At the ML-DFT-r2SCAN level, Li₂YAsO₆ (space group R3̄, rhombohedral) shows a hole mass (along c) of 4.4 m_e.
According to ML-r²SCAN+U, U2Ga6O19 (space group Cmcm) has a hole mass (along c) of 12.0 m_e.
According to ML-r²SCAN+U+rVV10, PuSnVBr₆ (space group P2/c, monoclinic) has a hole mass (along c) of 9.1 m_e.
At the ML-DFT-r2SCAN level, Bi3NbO7 (space group P1) shows a hole mass (along c) of 4.0 m_e.
At the ML-DFT-r2SCAN level, CaF3 (space group Cmcm) shows a hole mass (along c) of 2.83 m_e.
According to ML-r²SCAN+rVV10, BaGeS₃ (space group Cmce, orthorhombic) has a hole mass (along c) of 1.58 m_e.
According to ML-DFT-r2SCAN, Sr3Y2H2O5 (space group Imm2) has a hole mass (along c) of 2.63 m_e.
At the ML-DFT-r2SCAN level, BiIn₂CrS₆ (space group R3, rhombohedral) shows a hole mass (along c) of 1.66 m_e.
At the ML-r²SCAN+U level, CaErHf₂O₆ (space group Pmn2₁, orthorhombic) shows a hole mass (along c) of 2.28 m_e.
At the ML-r²SCAN+rVV10 level, Mg₂P₂Se₆ (space group C2/m, monoclinic) shows a hole mass (along c) of 2.12 m_e.
At the ML-DFT-r2SCAN level, Rb₂Al₂Si₃O₁₀ (space group Fdd2, orthorhombic) shows a hole mass (along c) of 5.3 m_e.
According to ML-DFT-r2SCAN, ordered Zr₀.₂₅Ti₀.₇₅O₂ (space group P2/c, monoclinic) has a hole mass (along c) of 2.62 m_e.
According to ML-r²SCAN+U, Ba2LaNi2GaO7 (space group C2/m) has a hole mass (along c) of 2.88 m_e.
According to ML-DFT-r2SCAN, Be₄Si₃SnP₈ (space group Pmc2₁, orthorhombic) has a hole mass (along c) of 0.84 m_e.
At the ML-DFT-r2SCAN level, Cu₂BeGeS₄ (space group I4̄, tetragonal) shows a hole mass (along c) of 0.86 m_e.
According to ML-DFT-r2SCAN, Sr₅Nb₄O₁₅ (space group P3̄m1, trigonal) has a hole mass (along c) of 9.5 m_e.
According to ML-r²SCAN+rVV10, Na₂KAgO₂ (space group Pnnm, orthorhombic) has a hole mass (along c) of 5.1 m_e.
At the ML-DFT-r2SCAN level, orthorhombic SmInO₃ shows a hole mass (along c) of 2.40 m_e.
At the ML-DFT-r2SCAN level, K₂MgWO₂(VO₄)₂ (space group P4₁2₁2, tetragonal) shows a hole mass (along c) of 8.9 m_e.
According to ML-DFT-r2SCAN, TlCrRuO₆ (space group P312, trigonal) has a hole mass (along c) of 2.76 m_e.
According to ML-r²SCAN+U, CrTiVO6 (space group P-3) has a hole mass (along c) of 4.5 m_e.
According to ML-r²SCAN+rVV10, NaSrTlCl₆ (space group P3̄1c, trigonal) has a hole mass (along c) of 5.0 m_e.
At the ML-DFT-r2SCAN level, K₃Rb₄SbH₄F₁₄ (space group I422, tetragonal) shows a hole mass (along c) of 15.2 m_e.
According to ML-DFT-r2SCAN, copper aluminate (space group I4₁/amd, tetragonal) has a hole mass (along c) of 4.1 m_e.